According to ML-r2SCAN with HSE06 band edges, the diamond(100)–TiRu interface (remark: this method failed a lab check) has a barrier height ΦBn of 4.2 eV.

At the ML-r2SCAN with HSE06 band edges level, the H-terminated diamond(100)–NbRh3 interface (remark: this method failed a lab check) shows a barrier height ΦBn of 4.5 eV.

According to ML-r2SCAN with HSE06 band edges, ZrAl3 on H-terminated diamond(110) (remark: this method failed a lab check) has a barrier height ΦBn of 4.9 eV.

At the ML-r2SCAN with HSE06 band edges level, the Si(100)–IrSn2 interface, with Zr segregated at the interface (remark: this method failed a lab check) shows a barrier height ΦBn of 0.5 eV.

At the ML-r2SCAN with HSE06 band edges level, the AlP(001)–Ni2In interface (remark: this method failed a lab check) shows a barrier height ΦBn of 0.8 eV.

At the ML-r2SCAN with HSE06 band edges level, the Ge(111)–ZrIr3 interface (remark: this method failed a lab check) shows a barrier height ΦBn of 0.6 eV.

At the ML-r2SCAN with HSE06 band edges level, Pt2Ge on InP(001) (remark: this method failed a lab check) shows a barrier height ΦBn of 0.4 eV.

At the ML-r2SCAN with HSE06 band edges level, the AlSb(110)–HfSi interface (remark: this method failed a lab check) shows a barrier height ΦBn of 0.9 eV.

At the ML-r2SCAN with HSE06 band edges level, the α-Ga2O3(0001)–Y2In interface (remark: this method failed a lab check) shows a barrier height ΦBn of 0.0 eV.

According to ML-r2SCAN with HSE06 band edges, the 4H-SiC(0001)–NiGe interface (remark: this method failed a lab check) has a barrier height ΦBn of 1.4 eV.

At the ML-r2SCAN with HSE06 band edges level, the Si(110)–Nb3Sn interface, with Y segregated at the interface (remark: this method failed a lab check) shows a barrier height ΦBn of 0.3 eV.

According to ML-r2SCAN with HSE06 band edges, the Ge(110)–AuCu3 interface (remark: this method failed a lab check) has a barrier height ΦBn of 0.6 eV.